(001)-oriented In$_{3}$CsSb$_{2}$Te$_{2}$ surface (P$\bar{4}$m2) | ML-DFT (r2SCAN) | valence band maximum below the vacuum level: 2.11 eV
HgAg$_{3}$Pd$_{4}$ (C2/m) | ML-DFT (r2SCAN) | E$_{f}$: -0.12 eV per atom
YF$_{3}$(001) with an AgMg(110) overlayer | ML-r2SCAN+rVV10 with HSE06 band edges | Schottky barrier to the conduction band: 3.01 eV
(0001)-oriented SrBO$_{3}$ surface (R$\bar{3}$) | ML-DFT (r2SCAN) | valence band maximum below the vacuum level: 4.31 eV
Cd$_{2}$SeTe(001)/ZrNi$_{2}$Ga interface | ML-r2SCAN with HSE06 band edges (remark: this method failed a lab check) | Schottky barrier to the conduction band: -0.13 eV
Nd$_{5}$Ge$_{3}$C (P6$_{3}$/mcm) | ML-DFT-PBEsol | E$_{f}$: -0.66 eV per atom
β-Al$_{0.25}$In$_{0.25}$Ga$_{1.5}$O$_{3}$/β-Ga$_{0.75}$Al$_{1.25}$O$_{3}$ heterojunction, strained to β-AlGaO$_{3}$ (010) | an ML model of a dielectric-dependent hybrid with spin–orbit coupling (remark: this method failed a lab check) | valence band discontinuity ΔE$_{v}$ (positive if higher in β-Al$_{0.25}$In$_{0.25}$Ga$_{1.5}$O$_{3}$): 0.14 eV
C$_{17}$H$_{14}$Cu$_{2}$I$_{2}$NP (P$\bar{1}$) | ML-hybrid DFT (HSE06) | predicted band gap: 2.96 eV
Y3CoPd4Pt2 (Cmm2) | ML-DFT (r2SCAN) | G: 43.3 GPa
(110)-oriented Fe$_{4}$TaSc surface (F$\bar{4}$3m) | ML-DFT (r2SCAN) | E$_{surf}$: 2.58 J/m2
hexagonal WSe$_{2}$(0001) covered by tetragonal Ba$_{4}$Sb$_{2}$O(101) | ML-r2SCAN+rVV10 (remark: this method failed a lab check) | work of separation W$_{sep}$: 0.40 J/m2
Ag$_{4}$HfLa$_{3}$ (P4/mmm) | ML-DFT (r2SCAN) | G: 19.4 GPa
Be2SiGeP4 (P2221) | ML-DFT (r2SCAN) | Tr(κ$_{L}$)/3 of the isotopically pure material at 300 K (BTE, r2SCAN functional): 72 W/(m·K)
Ba2LaY2Hf2CO12 (Cc) | ML-DFT (r2SCAN) | bulk modulus B: 137 GPa
CoGa3 on In2AsP(001) | ML-r2SCAN with HSE06 band edges (remark: this method failed a lab check) | Schottky barrier to the conduction band: -0.04 eV
Y3Ru3Ga (Cmcm), (130) surface | ML-DFT (r2SCAN) | DFT-r2SCAN adsorption energy of atomic sulfur: -3.31 eV